Machine-learning estimates, not calculations

Calculations on a Zr₃AlN(001)/RbTmO₂(0001) junction with surrogate r²SCAN+rVV10 (remark: this method failed a lab check: work of separation) yield an ideal work of separation (W_sep) of 0.4 J/m2.

Calculations on a K₂PdCl₆(111)/KDyS₂(0001) junction with surrogate r²SCAN+rVV10 yield an ideal work of separation (W_sep) of 0.47 J/m2.

With surrogate r²SCAN+rVV10, we obtain for a Zr₉S₂(001)/AuI(001) junction (remark: this method failed a lab check: work of separation) an ideal work of separation (W_sep) of 1.76 J/m2.

Calculations on P6/mmm LaCu2(10-11) on Fm-3m LiBr(100) with surrogate r²SCAN+rVV10 (remark: this method failed a lab check: work of separation) yield an ideal work of separation (W_sep) of 0.44 J/m2.

Calculations on Cmcm ZrSi2(021) on Pnma ZrGe(110) with surrogate r²SCAN+rVV10 yield an ideal work of separation (W_sep) of 2.42 J/m2.

With surrogate r²SCAN+rVV10, we obtain for an Al(100)/HfIr₃(111) junction an ideal work of separation (W_sep) of 4.68 J/m2.

With surrogate r²SCAN+rVV10, we obtain for I4/mmm SrGa4(112) on Fm-3m Co(100) an ideal work of separation (W_sep) of 2.71 J/m2.

Calculations on a Pt(111)/ZnSe(111)A junction with surrogate r²SCAN+rVV10 (remark: this method failed a lab check: work of separation) yield an ideal work of separation (W_sep) of 1.42 J/m2.

With surrogate r²SCAN+rVV10, we obtain for CoAl(110)/V-ended cubic perovskite-structured SrVO₃(001) (remark: this method has passed no lab check, and failed one on pairs that react) a separation work of 1.64 J/m2.

Calculations on P4/mbm YB4(100) on Pm-3m LaPb3(100) with surrogate r²SCAN+rVV10 yield an ideal work of separation (W_sep) of 1.84 J/m2.

With surrogate r²SCAN+rVV10, we obtain for P42/mnm NiF2(100) on I4/mmm CaO2(001) an ideal work of separation (W_sep) of 0.6 J/m2.

Calculations on a MnSe(100)/cubic LaAlO₃(100) junction with surrogate r²SCAN+rVV10 yield an ideal work of separation (W_sep) of 1.25 J/m2.